# Machine-learning estimates for known or invented materials (not calculations)

Q: What does ML-r2SCAN give for amorphous As39B14Te47 (remark: a learned potential made the glass)?
A: The static dielectric constant ε_0 is 19.

Task: estimate the ML-r2SCAN+U result for orthorhombic AlMn2Sr3O9 in Imm2.
Answer: formation enthalpy -2.7 eV/atom

Task: estimate the ML-r2SCAN result for a neutral O vacancy defect in orthorhombic NaGe2O4 in Pnma (O-rich).
Answer: defect formation energy 3.1 eV

Q: What does ML-r2SCAN+rVV10 give for monoclinic BeS2C2N2 in C2?
A: The incompressibility is 32 GPa.

Q: What does ML-r2SCAN give for monoclinic VAg2LiO4 in Cc?
A: The total (electronic + ionic) dielectric constant is 10.

Task: estimate the ML-r2SCAN+rVV10 with HSE06 band edges result for Zn on Te's site in Ag2InAlTe4 in I-4 (remark: further charges may be stable).
Answer: acceptor ionization energy (0/−) 1.0 eV

Q: What does ML-r2SCAN+U+rVV10 give for tetragonal TcTi2O6 in P-42_1m (remark: without LO-TO splitting)?
A: The top zone-centre optical mode is 811 cm^-1.

Q: What does ML-HSE06 give for F vacancy in NaVO2F2 in P21 (remark: further charges may be stable)?
A: The ε(+/0) − E_v is 2.3 eV.

Q: What does ML-HSE06 give for hexagonal SnHgCs2Te4 in P6_3?
A: The predicted VBM–CBM gap is 1.5 eV.

Q: What does ML-r2SCAN give for the interface between ZrCu5 and AlGaAs2 (110)?
A: The specific interface energy γ_i is 0.7 J m⁻².

Q: What does ML-r2SCAN give for Sr2Ta in Cmcm?
A: The formation enthalpy is 0.2 eV/atom.

Q: What does ML-r2SCAN+rVV10 give for titanium nitride (100) on MgMoN2 (0001) (remark: this method failed a lab check)?
A: The interface separation energy is 1.5 J m⁻².

Task: estimate the ML-r2SCAN result for monoclinic magnesium orthovanadate (Mg3V2O8) in C2.
Answer: formation enthalpy -2.8 eV/atom

Q: What does ML-r2SCAN give for hexagonal Pt3RuTm2 in P6_3/mmc?
A: The shear modulus is 70 GPa.

Task: estimate the ML-r2SCAN result for orthorhombic FeBi2SbO7 in Amm2.
Answer: shear modulus 67 GPa

Task: estimate the ML-r2SCAN result for the (10-14) surface of YSbSi in P63/mmc.
Answer: surface energy 0.5 J m⁻²

Q: What does ML-r2SCAN give for monoclinic Mo7Nb5ScHf in Cm?
A: The incompressibility is 194 GPa.

Q: What does ML-r2SCAN with HSE06's shift give for non-crystalline AlMgTiOx (Al:Mg:Ti = 70:17:13) (remark: a learned potential made the glass; this method failed a lab check)?
A: The predicted optical band gap (Tauc) is 4.4 eV.

Task: estimate the ML-r2SCAN result for AuCr on amorphous HfO2 with 2 O/nm² between them (remark: a learned potential made the glass; this method failed a lab check).
Answer: EWF 4.6 eV

Q: What does ML-r2SCAN+rVV10 give for a zirconium silicon telluride contact to monolayer bismuth oxychloride?
A: The rigid work of separation is 0.2 J m⁻².

Q: What does ML-r2SCAN+rVV10 give for amorphous Si48H46C6 at 1.835 g/cm³ (remark: a learned potential made the glass)?
A: The energy of formation from the elements is 0.1 eV/atom.

Task: estimate the ML-r2SCAN+rVV10 result for orthorhombic AlMnSr2Te5 in Cmc2_1.
Answer: predicted VBM–CBM gap 0.0 eV

Task: estimate the ML model of a dielectric-dependent hybrid+SOC result for the β-Al0.25In0.5Ga1.25O3/β-Al1.5In0.25Ga0.25O3 heterojunction, strained to β-Al0.25In0.5Ga1.25O3 (010) (remark: this method failed a lab check).
Answer: conduction band offset of β-Al1.5In0.25Ga0.25O3 with respect to β-Al0.25In0.5Ga1.25O3 1.1 eV

Task: estimate the ML-r2SCAN result for orthorhombic SrGe4 in Pmc2_1.
Answer: formation enthalpy -0.3 eV/atom